Output of a DFT surrogate for materials that may not exist (not calculations):

[ML-r2SCAN+U] Mn3Ni3O16P4 (01-12) (R32, rhombohedral): surface energy = 0.89 J/m2
[ML-r2SCAN+rVV10] C17H17BrO4 (P-4, tetragonal): shear modulus = 4.90 GPa